Approximate values: calculated results with some random noise added.

For the ZrS3/GaSe vdW heterojunction, the conduction band step from the bottom layer to the top layer at the approximate r²SCAN+rVV10 with HSE06 band edges level of theory is about -1.48 eV.
For the Ca–Mg complex (Ca_Zr–Mg_Zr) in monoclinic ZrO2 (#14) (remark: the host may rearrange around Ca_Zr–Mg_Zr(0); the host may rearrange around Ca_Zr(0)), approximate HSE06 gives the association energy (> 0 is attractive) for neutral defects as about 0.8 eV.
Approximate r2SCAN puts the segregation energy from bulk In0.5Ga0.5As for Si in place of Al, Ga or In at the interface of In0.5Al0.5As on In0.5Ga0.5As(001) (0.72×10¹⁴ per cm²) at 0.04 eV.
The predicted conduction band step from the bottom layer to the top layer for the MoTeS/WS2 vdW heterojunction, using approximate r²SCAN+rVV10 with HSE06 band edges, is -1.38 eV.
Modelling Vac_Zr-mediated Mg_Zr diffusion in monoclinic ZrO2 (#14, charge state -6) (remark: The guest and the vacancy have formal charges of one sign, so they may repel, and be kept together only by the definition) with approximate HSE06, one finds that the highest transition state energy for dopant hopping is 1.65 eV.
Approximate r2SCAN predicts the 3D migration barrier for Zr migration by the vacancy mechanism in BN (F-43m, zinc-blende, on B's site, paired with a vacancy of B, charge -2) to be about 5.35 eV.
Based on approximate r2SCAN, the single-vacancy formation energy for Vac_Pt-mediated Ti_Pt diffusion in fcc Pt (#225) (remark: The lowest form has the vacancy as far from the guest as the definition allows, so they may repel, and be kept together only by the definition) is estimated at about 0.79 eV.
Using approximate r²SCAN+rVV10 with HSE06 band edges, we find that the valence band step from the top layer to the bottom layer for the PtTeS/WSTe vdW heterojunction (remark: unreliable, as it has next to no gap; this method failed a lab check: barrier for holes) is about 0.53 eV.
If approximate r²SCAN+rVV10 with HSE06 band edges is used for CdCN2 (01-12) [R-3m] with a WSe2 (0001) [P63/mmc] overlayer, the resulting valence band step from the substrate to the film is 0.4 eV.
